Rough figures, taken from calculations and perturbed at random.

Property: band offset CBM(film) − CBM(substrate); system: Fm-3m PbTe(100) on P63/mmc BaAgP(10-10); approximate r2SCAN+rVV10 with HSE06 band edges value: about -0.8 eV.
The approximate r2SCAN+rVV10 with HSE06 band edges result for the band offset CBM(film) − CBM(substrate) of SnWO$_4$ (010)/ZnAl$_2$O$_4$ (111) is -1.79 eV.
Question: For P-1 Fe3Al2Si3(001) on I4/mmm Th2N2Te(101), what is the band offset CBM(film) − CBM(substrate) in approximate r2SCAN+rVV10 with HSE06 band edges? Answer: about -0.43 eV.
Approximate r2SCAN+rVV10 with HSE06 band edges puts the band offset CBM(film) − CBM(substrate) for rhombohedral MoS$_2$ (0001)/CeO$_2$ (111) at -0.8 eV.
The approximate r2SCAN+rVV10 with HSE06 band edges value of the band offset CBM(film) − CBM(substrate) for R-3m Ba2NF(0001) on P-3m1 SrMg2N2(0001) is about -1.18 eV.
Approximate r2SCAN+rVV10 with HSE06 band edges puts the band offset CBM(film) − CBM(substrate) for MgF$_2$ (100)/PrN (100) (remark: 4f levels left out) at 1.61 eV.
The entry for cubic LaAlO$_3$ (110)/InNbO$_4$ (110) records the approximate r2SCAN+rVV10 with HSE06 band edges band offset CBM(film) − CBM(substrate) as about 0.4 eV.
With the approximate r2SCAN+rVV10 with HSE06 band edges functional, the band offset CBM(film) − CBM(substrate) for Fm-3m AgBr(100) on I-42m Cu2CdGeSe4(001) works out to 0.60 eV.
In approximate r2SCAN+rVV10 with HSE06 band edges, the band offset CBM(film) − CBM(substrate) associated with PrBr$_3$ (10$\bar{1}$0)/WSe$_2$ (0001) (remark: 4f levels left out) is 0.65 eV.
If approximate r2SCAN+rVV10 with HSE06 band edges is used for F-43m BN(110) on P42/mnm GeO2(110), the resulting band offset CBM(film) − CBM(substrate) is about 4.27 eV.
The approximate r2SCAN+rVV10 with HSE06 band edges functional places the band offset CBM(film) − CBM(substrate) for P4/nmm PbBrF(001) on Pn-3m Cu2O(110) at about -1.44 eV.
Within approximate r2SCAN+rVV10 with HSE06 band edges, the band offset CBM(film) − CBM(substrate) for P-3m1 Mg3Sb2(0001) on Fm-3m K2Te(111) comes to about -0.1 eV.
For reference, the approximate r2SCAN+rVV10 with HSE06 band edges band offset CBM(film) − CBM(substrate) for As$_2$Te$_3$ (001)/MnSe (100) is about -1.61 eV.
The approximate r2SCAN+rVV10 with HSE06 band edges value of the band offset CBM(film) − CBM(substrate) for BP (110)/cubic ZnS (110) is 0.3 eV.
Applied to monoclinic Al$_2$O$_3$ (100)/CuAlTe$_2$ (103), approximate r2SCAN+rVV10 with HSE06 band edges gives the band offset CBM(film) − CBM(substrate) as about 1.3 eV.
